Surrogate-model predictions

[ML-r2SCAN+rVV10] MoO3 (100) [Pnma] on a BiFeO3 (11-20) [R3c] substrate: ideal work of separation = 0.81 J/m^2